C7H8BrNbO6 (P-1) was studied in ML-r²SCAN+rVV10, where its estimated E_gap equals 2.7 eV.
Within ML-DFT-r2SCAN, cubic Cu3SnPbAu3O12 (Im-3) is found to have an estimated E_gap of 0.0 eV.
cubic Sr2OsGeO6 (Fm-3m) was studied in ML-DFT-r2SCAN, where its estimated E_gap equals 0.0 eV.
orthorhombic magnesium orthostannate (Pbam) was studied in ML-r²SCAN+rVV10, where its estimated E_gap equals 3.6 eV.